Learned estimates of DFT results for known or invented materials

Calculations on CoSi on top of InP(110) with ML-DFT-r2SCAN yield a γ_int of 1.71 J m-2.
With ML-DFT-r2SCAN, we obtain for PdSn3 on BP(001) a γ_int of 0.91 J m-2.